Estimated by a model fitted to DFT

crystal, space group, case, theory, remark, result
ordered crystalline indium gallium zinc oxide, "P2/m, No. 10", "diffusion of interstitial Lu, q=+3", ML-estimated r2SCAN, -, migration barrier 1.53 eV
hexagonal germanium(IV) oxide, -, Co_{i}–Si_{Ge} pair, estimated HSE06, -, E_bind (positive = bound) for Fermi level at the conduction band minimum 0.25 eV
4H-carborundum, -, Li_{i}–Cu_{C} pair, estimated HSE06, shallow levels aren't counted, (1+/2+) level relative to the valence band maximum 0.1 eV
monoclinic hafnium(IV) oxide, -, Ni_{i}–Mg_{Hf} pair, ML-predicted HSE06, -, E_bind (positive = bound) for Fermi level at the conduction band minimum 0.24 eV
alpha-aluminum(III) oxide, "R-3c, No. 167", H_{i}–Nb_{Al} pair, ML-HSE06, shallow levels aren't counted, (1−/0) level relative to the valence band maximum 6.12 eV
zinc-blende GaAs, F-43m, Li on Ga's site next to N on As's site, ML-HSE06, -, E_bind (positive = bound) for neutral defects 0.67 eV
zincblende gallium monophosphide, "F-43m, No. 216", "diffusion of interstitial N, q=+1", surrogate r2SCAN, -, migration barrier 1.4 eV
baddeleyite (zirconium(IV) oxide), -, Fe_{i}–Ba_{Zr} pair, ML-estimated HSE06, shallow levels aren't counted, (0/1+) level relative to the valence band maximum 2.15 eV
rutile SnO2, P42/mnm, In on Sn's site next to Mn on Sn's site, surrogate HSE06, -, E_bind (positive = bound) for In_{Sn}¹⁻ + Mn_{Sn}¹⁺ -> (In_{Sn}-Mn_{Sn})⁰ 0.69 eV
diamond cubic elemental silicon, -, Y_{Si}–P_{Si} pair, ML-HSE06, shallow levels aren't counted, (0/1+) level's depth below the conduction band minimum 1.02 eV
zincblende zinc telluride, "F-43m, No. 216", "diffusion of interstitial Pt, q=0", estimated r2SCAN, -, migration barrier 0.63 eV
MgO, Fm-3m, Hf on Mg's site next to interstitial Li, estimated HSE06, -, E_bind (positive = bound) for Hf_{Mg}²⁺ + Li_{i}¹⁺ -> (Hf_{Mg}-Li_{i})³⁺ -0.87 eV
antiferrodistortive strontium titanium trioxide, -, Mo_{Sr}–C_{O} pair, surrogate HSE06, -, E_bind (positive = bound) for neutral defects 1.79 eV
hafnium zirconate, "Pc, No. 7", "Y_{Zr}–Cd_{Zr} pair, an ordered alloy", surrogate HSE06, -, E_bind (positive = bound) for neutral defects 0.65 eV
diamond-cubic germanium, "Fd-3m, No. 227", Ge_{i}–S_{Ge} pair, ML-estimated HSE06, -, E_bind (positive = bound) for Fermi level at the valence band maximum 1.24 eV
zincblende aluminium arsenide, "F-43m, No. 216", Ni_{i}–V_{Al} pair, ML-HSE06, shallow levels aren't counted, (0/1+) level relative to the valence band maximum 0.4 eV
2H-aluminium nitride, -, Ga_{Al}–Fe_{Al} pair, ML-HSE06, shallow levels aren't counted, (0/1+) level relative to the valence band maximum 0.44 eV
h-boron nitride, -, V_{N}–Ta_{B} pair, ML-estimated HSE06, -, E_bind (positive = bound) for Ta_{B}¹⁺ + V_{N}¹⁺ -> (Ta_{B}-V_{N})²⁺ 2.17 eV
garnet Y3Al5O12, "Ia-3d, No. 230", "diffusion of interstitial Br, q=+1", ML-r2SCAN, -, migration barrier 1.05 eV
calcium difluoride, "Fm-3m, No. 225", P_{Ca}–Ge_{Ca} pair, ML-estimated HSE06, shallow levels aren't counted, (3−/1−) level relative to the valence band maximum 7.72 eV
wurtzite ZnO, P63mc, F on O's site next to Mo on Zn's site, estimated HSE06, shallow levels aren't counted, (2+/3+) level relative to the valence band maximum 1.21 eV
alpha-gallium mononitride, -, C_{i}–Cd_{Ga} pair, ML-estimated HSE06, -, E_bind (positive = bound) for Fermi level in the middle of the gap 1.12 eV
α-quartz silicon(IV) oxide, "P3221, No. 154", Li_{Si}–Ag_{Si} pair, ML-estimated HSE06, -, E_bind (positive = bound) for Fermi level at the conduction band minimum -3.18 eV
bixbyite yttrium sesquioxide, "Ia-3, No. 206", "diffusion of interstitial Ti, q=0", ML-r2SCAN, -, migration barrier 1.48 eV